Estimated by a model fitted to DFT

{"compound": "cubic Ca2Nb2O7(110) deposited on monoclinic SrBi2O4(100)", "method": "ML-r2SCAN+rVV10", "work of separation [J/m²]": 0.51}
{"compound": "Ca(001) bonded to Sr2TiO4(001)", "method": "ML-r2SCAN+rVV10", "remark": "this method failed a lab check: a work of adhesion's change between two substrates", "work of separation [J/m²]": 0.76}
{"compound": "Pt(001) bonded to BaO(110)", "method": "ML-r2SCAN+rVV10", "remark": "this method failed a lab check: a work of adhesion's change between two substrates", "work of separation [J/m²]": 1.62}
{"compound": "Pm-3m Cu3Au(100) on Ima2 Ba2In2O5(100)", "method": "ML-r2SCAN+rVV10", "remark": "this method failed a lab check: work of separation", "work of separation [J/m²]": 2}